ML-r2SCAN gives Al2Co3Y (space group P6/mmm) a mean interband ε2 from 800 to 2500 nm of 41.3.